Machine-learning estimates, not calculations

Compound & Symmetry & Case & Method & Remark & Result \\
\hline
gallium(III) nitride (GaN) & - & interstitial Cr atom complexed with substitutional Al on the Ga site (Cr_i–Al_Ga) & estimated HSE06 & shallow levels aren't counted & ε(+1/0) − E_v 2.77 eV \\
tetragonal hafnium orthosilicate (HfSiO4) & I41/amd & vacant Hf site complexed with substitutional Na on the Si site (VHf–NaSi) & ML-estimated HSE06 & shallow levels aren't counted & ε(0/-1) − E_v 1.62 eV \\